Surrogate-model predictions

{"compound": "monoclinic HfO2", "space_group": "#14", "system": "complex of P substituting for Hf and vanadium at an interstitial site", "method": "ML-HSE06", "binding energy for neutral defects (positive = bound) [eV]": 2.27}